Within ML-r2SCAN, Ti2AgB2 (Cmmm) is found to have a percentage of solar radiation absorbed by an opaque slab of 46.8 %.
Y3Au3Mn8 (P63/mmc) was studied in ML-r2SCAN, where its D(E_F) with spin-orbit interaction equals 0.625 per eV per atom.
Ag3InHfO5 (Cc) was studied in ML-r2SCAN, where its cohesive energy E_c including the spin-orbit interaction equals 4.69 eV per atom.
Within ML-r2SCAN, Sc2NiSi(111) surface (Fm-3m) is found to have a mean of the two principal surface stresses (tension positive) of 1.93 N/m.
Within ML-r2SCAN+rVV10, Pd3Se4 (R-3m) is found to have an interband imaginary permittivity ε″ at 1.5 eV of 34.9.
Within ML-r2SCAN, Zn2InTe (P4/mmm) is found to have an interband imaginary permittivity ε″ at 3 eV of 13.0.
Within ML-r2SCAN, La2YMn4Zn5Cu7 (P31m) is found to have a cell volume per atom of 17.0 Å3/atom.
Within ML-r2SCAN+U+rVV10 and HSE06, NaMnH3C3O6 (C2) is found to have a reflectivity below the band gap of 0.0473.
RbCr3Te8 (C2/m) was studied in ML-r2SCAN+rVV10, where its D(E_F) with spin-orbit interaction equals 0.302 per eV per atom.
TaPtAs (F-43m) was studied in ML-r2SCAN, where its heat of formation with spin-orbit effects included equals -0.44 eV per atom.
Within ML-r2SCAN, TiAl12Mg3 (P4/mmm) is found to have an interband imaginary permittivity ε″ at 0.75 eV of 102.
Within ML-r2SCAN, Cu2PdGaO4 (I-42m) is found to have a Debye temperature of 311 K.
Fm-3m Au(111) on I-42m Cu2WS4(001) was studied in ML-r2SCAN+rVV10 with HSE06 band edges (remark: this method failed a lab check), where its Schottky barrier to the valence band equals 1.66 eV.
Within ML-r2SCAN, La3YSb4 (Cmmm) is found to have a spectral reflectance R(λ) at 550 nm of 36.4 %.
Within ML-r2SCAN, CaPdSi2 (R-3m) is found to have an unscreened plasma energy (minimum over polarisation directions) of 3.59 eV.
HoNiSb (P63mc) was studied in ML-r2SCAN (remark: 4f moments left out), where its spin-wave bandwidth equals 115 meV.
Sr4Rh2N (I4/mmm) was studied in ML-r2SCAN, where its cell volume per atom equals 26.6 Å3/atom.
Within ML-r2SCAN, KLiZn3O4 (R3m) is found to have a maximum phonon frequency of 652 cm⁻¹.
Within ML-r2SCAN, TiRh2Cu (P4/mmm) is found to have a wavelength of the dip in reflectivity of 530 nm.
Within ML-r2SCAN, Ca2ZnPt2 (Immm) is found to have an ω_p,max of 6.07 eV.
Within ML-r2SCAN, NiSi3P2 (P1) is found to have a single-crystal elastic constant C66 of 108.3 GPa.
GdScS3 (Pnma) was studied in ML-r2SCAN shifted to the HSE06 gap, where its index of refraction at 589 nm equals 2.83.
Within ML-r2SCAN, VCoRhGa (C2/m) is found to have an absolute spin polarisation at the Fermi level of 12.5 %.
Mn2RuPt (P4/mmm) was studied in ML-r2SCAN, where its ω_p,max equals 4.79 eV.